However they are worded, all statements below give machine-learned estimates of the named method's results, not calculations or measurements. Some random noise has been added.

The table lists the ML-predicted r2SCAN meta-GGA relaxed film-substrate work of separation for the Na(110)/Si-terminated CoSi(111) (FeSi type) interface after the addition of 9.0e14 F atoms per square centimetre (remark: not checked against measurements) as 1.46 J/m^2.
Modelling W(110) on TaN(101̄0) (tungsten carbide structure) with 1.1e15 atoms/cm² of Cr trapped beneath the film (remark: this method has passed no lab check, and failed one on pairs that react) with ML-predicted r2SCAN+rVV10, one finds that the interfacial work of separation is about 3.96 J/m^2.
The short answer is that the ML-predicted r2SCAN meta-GGA relaxed interfacial work of separation for CuZn(110) bonded to Ni₂Si(210) (Co2Si type) with 3/4 ML of Mn in between (remark: not checked against measurements) is 3.1 J/m^2.
If you need the relaxed work of separation (cost per unit area of detaching the film, with the impurity on the more favourable face) for Ba(110)/Ni₂Si(100) (Co2Si type) with S impurities at 7.7e14 cm⁻² between film and substrate (remark: not checked against measurements), ML-predicted r2SCAN meta-GGA gives 0.5 J/m^2.
